Estimates for ideal, clean interfaces

When a MgO2H2(0001) [P-3m1]/MoS2(0001) [R3m] stack is calculated with ML-r2SCAN+rVV10, the work of separation is 0.31 J/m².

We ran ML-r2SCAN+rVV10 on a Mo5Ge3(100) [I4/mcm]/SiO2(001) [P41212] stack (remark: this method failed a lab check: work of separation) and found that its work of separation is 1.96 J/m².

When a LaZn(100) [Pm-3m]/WP2(021) [Cmc21] stack is calculated with ML-r2SCAN+rVV10, the work of separation is 3.19 J/m².

We ran ML-r2SCAN+rVV10 on a ZrN(100) [Fm-3m]/LiC(011) [Immm] stack (remark: this method failed a lab check: work of separation) and found that its work of separation is 1.51 J/m².

When Fm-3m NaI(100) on Fm-3m PbS(100) is calculated with ML-r2SCAN+rVV10, the work of separation is 0.23 J/m².

We ran ML-r2SCAN+rVV10 on Fm-3m K2S(110) on R-3c AlF3(01-12) and found that its work of separation is 0.43 J/m².

When a PbF2(111) [Fm-3m]/CaCN2(01-12) [R-3m] stack is calculated with ML-r2SCAN+rVV10, the work of separation is 0.85 J/m².

When a Mo5Si3(110) [I4/mcm]/Ti(10-10) [P63/mmc] stack is calculated with ML-r2SCAN+rVV10, the work of separation is 5 J/m².

When a TmAu(110) [Pm-3m]/TiS2(0001) [P-3m1] stack is calculated with ML-r2SCAN+rVV10 (remark: this method failed a lab check: work of separation), the work of separation is 2.04 J/m².

We ran ML-r2SCAN+rVV10 on a NbB2(10-11) [P6/mmm]/LaCuO3(11-20) [R-3c] stack and found that its work of separation is 3.1 J/m².

When a PbBr2(101) [Pnma]/Mg2SiO4(100) [Pnma] stack is calculated with ML-r2SCAN+rVV10, the work of separation is 0.8 J/m².

We ran ML-r2SCAN+rVV10 on W(110) deposited on ZrSi(111) (remark: this method has passed no lab check, and failed one on pairs that react) and found that its work of separation is 4.31 J/m².

We ran ML-r2SCAN+rVV10 on a CoPt(101) [P4/mmm]/Ge(110) [Fd-3m] stack (remark: this method failed a lab check: work of separation) and found that its work of separation is 2.77 J/m².

When a Cs2TeBr6(100) [Fm-3m]/Cu2ZnSnS4(100) [I-4] stack is calculated with ML-r2SCAN+rVV10, the work of separation is 0.17 J/m².

We ran ML-r2SCAN+rVV10 on a ScSi(010) [Cmcm]/YSi2(11-20) [P6/mmm] stack and found that its work of separation is 1.94 J/m².

When P63/mmc TiSe(10-10) on P4/mmm TiAlN2(110) [rock salt (100)] is calculated with ML-r2SCAN+rVV10, the work of separation is 0.67 J/m².